Formula & Symmetry & Case & Functional & Remark & Result \\
\hline
amorphous SiO2/HfO2 with an oxide layer of 50% Ca and 50% Dy & - & - & ML-r²SCAN & a learned potential made the glass; this method failed a lab check; the HfO2 is largely crystalline & gate threshold voltage shift -0.663 V \\
ScGa2InS6 & C2/c & - & ML-r²SCAN & - & bulk modulus B0 74 GPa \\
Hf₂OC₂ & Cmc2₁ & - & ML-evGW0 & - & estimated band gap 1.38 eV \\
PbS(100)/ZnSnP₂(110) interface & - & - & ML-r2SCAN+rVV10 with HSE06 band edges & - & valence band step from ZnSnP₂ to PbS 0.31 eV \\
indium tin antimonide (InSn₃Sb) & C2/m & - & ML-r2SCAN+rVV10 & without LO-TO splitting & highest Γ-point phonon frequency 188 cm⁻¹ \\
YAuGa₃ intermetallic & I4mm & (001) surface plane & ML-r²SCAN & - & WF 4.08 eV \\
Cs7NbIn3As5 & P-1 & - & ML-r2SCAN+rVV10 & - & mh* 4.2 mₑ \\
a-SiO₂/(Ti,Eu)Ox/a-HfO₂ (Ti:Eu = 75:25 in the interlayer) & - & - & ML-r²SCAN & a learned potential made the glass; this method failed a lab check; the HfO2 is largely crystalline & gate threshold voltage shift -0.143 V \\
ML ZrS₃ supported on TiS₂ & - & - & ML-r2SCAN+rVV10 & - & energy per unit area to separate the interface into unrelaxed slabs 0.27 J/m² \\
hafnium germanide (Hf₂Ge) & Amm2 & - & ML-r²SCAN & - & average linear thermal expansivity at room temperature 7.5 ppm/°C \\
calcium rhodium oxide (CaRh₂O₄) & Fd3̄m & native Rh interstitial & ML-HSE06 & further charges may be stable & (+1/0) thermodynamic transition level above the valence band edge 1.25 eV \\
YSb/AlN(0001) interface & - & - & ML-r²SCAN & - & interfacial energy 1.56 J/m² \\
hafnium sulfide (HfS₂) & R3̄m & Nb-on-Hf substitution & ML-r2SCAN+rVV10 with HSE06 band edges & further charges may be stable & (+1/0) thermodynamic transition level above the valence band edge 1.02 eV \\
Ca₂Ni₂Ga intermetallic & Immm & (011) surface plane & ML-r²SCAN & - & surface energy 0.93 J/m² \\
half-Heusler ZrCoBi & - & Ga-on-Bi substitution & ML-HSE06 & further charges may be stable & (0/-1) thermodynamic transition level above the valence band edge 0.18 eV \\
Fe2Te3 & C2/m & - & ML-r2SCAN+rVV10 & - & E_form -0.02 eV atom⁻¹ \\
amorphous ZnO–SnO₂–GeO₂ (66 mol% ZnO, 23 mol% SnO₂, 11 mol% GeO₂) & - & - & ML-r²SCAN & a learned potential made the glass & zero-frequency dielectric constant 13.3 \\
TiMoGe4 & P6222 & - & ML-r²SCAN & - & plasma frequency 2.94 eV \\
ZrGa₂Fe₇W₂ intermetallic & Cmme & - & ML-r²SCAN & - & plasma frequency 2.28 eV \\
Mg₅Zn₂CdIn₂S₁₁ & P1 & - & ML-r²SCAN & - & bulk modulus B0 56 GPa \\
amorphous Se₇₀Si₃₀ & - & - & ML-r2SCAN+rVV10 & a learned potential made the glass & modulus of elasticity 12.0 GPa \\
Rb₂PdBi₂ intermetallic & Cmcm & Al-on-Rb substitution & ML-r2SCAN+rVV10 with HSE06 band edges & further charges may be stable & (0/-1) thermodynamic transition level above the valence band edge 1.00 eV \\
Ge8H12Li2N2Se13 & P21/m & - & ML-r2SCAN+rVV10 & - & E_form -0.39 eV atom⁻¹ \\
Sr₂PdAu₂ intermetallic & P4/mbm & - & ML-r²SCAN & - & estimated band gap 0.00 eV \\
P21/m HfS3(001) on I41/amd ScVO4(100) & - & - & ML-r2SCAN+rVV10 with HSE06 band edges & - & valence band step from ScVO₄ to HfS₃ 2.03 eV \\
Mg₃Ge₂S₄F₁₈(110) surface & P4₁2₁2 & - & ML-r2SCAN+rVV10 & - & IP 7.52 eV \\
amorphous ZrO₂–TiO₂ (59 mol% ZrO₂, 41 mol% TiO₂) & - & - & ML-r2SCAN+rVV10 & a learned potential made the glass & per-atom formation energy -3.52 eV atom⁻¹ \\
BaSb₂B₂O₇ & R32 & La-on-Ba substitution, optimal growth conditions for forming the defect & ML-r2SCAN with HSE06 band edges & further charges may be stable & defect formation enthalpy with the Fermi energy at midgap 0.71 eV \\
Ca₅Au₂/c-BN(110) interface & - & - & ML-r2SCAN with HSE06 band edges & this method failed a lab check & n-type SBH 2.05 eV \\
amorphous K₂O–B₂O₃–SiO₂ (47.7 mol% K₂O, 32.4 mol% B₂O₃, 19.8 mol% SiO₂) & - & - & ML-r2SCAN+rVV10 & a learned potential made the glass & per-atom formation energy -2.47 eV atom⁻¹ \\
amorphous Ge₃₅Sb₉Te₅₆ (at.%) & - & - & ML-r2SCAN+rVV10 & a learned potential made the glass & modulus of elasticity 25.6 GPa \\
BaCdSe2 & P-4m2 & (112) surface, from the bulk band edges & ML-HSE06 & - & IP 5.21 eV \\